Estimated by a model fitted to DFT

compound & theory & remark & work per unit area to separate the interface into two free surfaces [J/m^2] \\
\hline
Cu(100) (Fm-3m)/Ba$_{3}$SiO$_{5}$(110) (I4/mcm) interface & estimated r2SCAN+rVV10 & this method failed a lab check: work of separation & 1.07 \\
W$_{2}$B(001) (I4/mcm)/Mg$_{2}$Si(111) (Fm-3m) interface & estimated r2SCAN+rVV10 & this method failed a lab check: work of separation & 2.48 \\
I4/mmm NbPd3(001) on P4/nmm Ta2Se(001) & estimated r2SCAN+rVV10 & - & 1.39 \\
Pd(100) (Fm-3m)/GeAsSe(001) (Pnna) interface & estimated r2SCAN+rVV10 & this method failed a lab check: work of separation & 1.79 \\
Pt$_{3}$Ge(101) (I4/mcm)/MnAl(201) (P4/mmm) interface & estimated r2SCAN+rVV10 & - & 3.76 \\
I41/amd TiO2(101) on Fd-3m MgSc2S4(110) & estimated r2SCAN+rVV10 & - & 0.8 \\
TaB$_{2}$(0001) (P6/mmm)/RuO$_{2}$(101) (P4$_{2}$/mnm) interface & estimated r2SCAN+rVV10 & - & 5.12 \\
TaAs(101) (I4$_{1}$md)/MgB$_{2}$(0001) (P6/mmm) interface & estimated r2SCAN+rVV10 & - & 3.69 \\